Calculated results with some random noise added

Compound	System	Method	Remark	Fixed-charge binding energy for Sr_Hf(0) + H_i(+1) → Sr_Hf–H_i(+1) [eV]
monoclinic HfO2	Sr at a site normally held by Hf immediately neighbouring H at an interstitial site	approximate HSE06	the host may rearrange around Sr_Hf–H_i(+1); the host may rearrange around Sr_Hf(0)	-0.15